Within ML-DFT-r2SCAN, Co18Ir7Pd7 [P-1] is found to have an interband ε2 at 5 eV of 6.04.